Estimates, from a fitted model

# ML-estimated band gap energy [eV]; ML-estimated formation enthalpy per atom [eV atom⁻¹]; ML-estimated dielectric constant ε_∞
GdZnO3 | 4.1, -2.73, 4.51
CdSe0.29Te0.71 | 1.4, -0.57, 6.9
MgPO3 | 7.5, -2.80, 2.64
Ba4Ta3GaO13 | 4.3, -3.22, 4.28
Sb0.35Bi0.65FeSe3O9 | 2.6, -1.15, 4.25
GeSe0.13S0.87 | 1.5, -0.34, 11.4
Mn0.5Fe0.5Te | 0.8, -0.32, 12.3
K2Ti2Se2O11 | 3.1, -2.00, 3.39
GeS0.7Se0.3 | 1.4, -0.34, 11.9
BaAgNaGeS4 [C2] | 2.6, -1.15, 4.87
Ca2Te7O16 | 3.8, -1.54, 4.45
Ge0.94Cr2Si0.06Se4 | 0.8, -0.57, 12.6
BaCuFO | 3.1, -2.48, 3.51
Ge0.27Te0.2Pb0.8O0.73 | 1.2, -1.02, 9.8
KTb4ScTe2O12 | 3.9, -2.95, 3.82
KHg2AlSe4 | 2.1, -0.75, 6.0